ML-r2SCAN+rVV10 with HSE06 band edges gives the δ-NbN(100)/Hf2N2S(0001) interface (remark: this method failed a lab check) a p-SBH of 1.68 eV.

ML-r2SCAN+rVV10 with HSE06 band edges gives P63/mmc Be(0001) on P-4m2 Ga2AsP(100) [zincblende (110)], fit 3 (remark: this method failed a lab check) a p-SBH of 1.01 eV.

ML-r2SCAN+rVV10 with HSE06 band edges predicts that the TaIr3(100)/AlInN2(010) [wurtzite (10-10)] interface (remark: this method failed a lab check) has a p-SBH of 1.94 eV.

ML-r2SCAN+rVV10 with HSE06 band edges gives the B13C2(0001)/LiF(100) interface (remark: this method failed a lab check) a p-SBH of 5.97 eV.

ML-r2SCAN+rVV10 with HSE06 band edges predicts that Pm-3m LaPd3(110) on Pnma ThS2(100) (remark: this method failed a lab check) has a p-SBH of 1.60 eV.

ML-r2SCAN+rVV10 with HSE06 band edges gives the CuAl(10-1)/monoclinic HfO2(10-1) interface (remark: this method failed a lab check) a p-SBH of 4.22 eV.

ML-r2SCAN+rVV10 with HSE06 band edges predicts that Pmmn RuB2(110) on I4/mmm K2MgH4(001) (remark: this method failed a lab check) has a p-SBH of 0.77 eV.

ML-r2SCAN+rVV10 with HSE06 band edges gives the ScNi2(111)/Mg2Si(111) interface (remark: this method failed a lab check) a p-SBH of 0.51 eV.

ML-r2SCAN+rVV10 with HSE06 band edges gives the Ni3B(011)/Ga2S3(010) interface (remark: this method failed a lab check) a p-SBH of 1.52 eV.

ML-r2SCAN+rVV10 with HSE06 band edges gives I4/mmm In(101) on Fm-3m Ar(110) (remark: this method failed a lab check) a p-SBH of 6.90 eV.

ML-r2SCAN+rVV10 with HSE06 band edges predicts that the Ir(111)/ScTaO4(110) interface (remark: this method failed a lab check) has a p-SBH of 3.37 eV.

ML-r2SCAN+rVV10 with HSE06 band edges gives the ZrC(100)/MgAl2Se4(0001) interface (remark: this method failed a lab check) a p-SBH of 1.58 eV.

ML-r2SCAN+rVV10 with HSE06 band edges predicts that the IrO2(101)/AlTaO4(001) interface, fit 2 (remark: this method failed a lab check) has a p-SBH of 2.76 eV.

ML-r2SCAN+rVV10 with HSE06 band edges predicts that the TiAl3(112)/PbSe(100) interface (remark: this method failed a lab check) has a p-SBH of 0.47 eV.

ML-r2SCAN+rVV10 with HSE06 band edges predicts that the Ba2Nb5O9(001)/TiO2(100) (P42/mnm) interface (remark: this method failed a lab check) has a p-SBH of 2.93 eV.

ML-r2SCAN+rVV10 with HSE06 band edges predicts that the Hf3AlN(001)/Bi2Sn2O7(110) interface (remark: this method failed a lab check) has a p-SBH of 2.88 eV.

ML-r2SCAN+rVV10 with HSE06 band edges predicts that the Ti3B4(001)/cubic ZnS(110) interface (remark: this method failed a lab check) has a p-SBH of 2.29 eV.

ML-r2SCAN+rVV10 with HSE06 band edges predicts that the Cd(10-11)/AgInSe2(101) interface (remark: this method failed a lab check) has a p-SBH of 0.95 eV.

ML-r2SCAN+rVV10 with HSE06 band edges predicts that the Pt(111)/hexagonal CuAlO2(10-10) interface (remark: this method failed a lab check) has a p-SBH of 1.54 eV.

ML-r2SCAN+rVV10 with HSE06 band edges gives Cmc21 WP2(111) on Pnma As2O3(100) (remark: this method failed a lab check) a p-SBH of 2.40 eV.

ML-r2SCAN+rVV10 with HSE06 band edges predicts that the MoP2(010)/AlGaN2(100) [wurtzite (11-20)] interface (remark: this method failed a lab check) has a p-SBH of 2.87 eV.

ML-r2SCAN+rVV10 with HSE06 band edges predicts that the RuAl(111)/hexagonal ZnS(0001)A [4H polytype] interface (remark: this method failed a lab check) has a p-SBH of 1.86 eV.

ML-r2SCAN+rVV10 with HSE06 band edges predicts that Im-3m Nb(100) on P63mc InN(10-10) (remark: this method failed a lab check) has a p-SBH of 1.46 eV.

ML-r2SCAN+rVV10 with HSE06 band edges predicts that the HfN(100)/KCuO2(110) interface (remark: this method failed a lab check) has a p-SBH of 2.49 eV.